Machine-learning estimates, not calculations

formula & space group & system & theory & result \\
\hline
Hf0.5Zr0.5O2 in hafnia's polar orthorhombic form, with Hf and Zr in alternate (001) planes & - & substitutional La on the Zr site directly beside the In-on-Zr substitution & ML-HSE06 & energy gain upon In_Zr(0) + La_Zr(0) → In_Zr–La_Zr(0) 0.91 eV \\
ZnTe & F-43m & +3 state of Al on interstitial sites, zinc-blende & ML-estimated r2SCAN & migration barrier 1.04 eV \\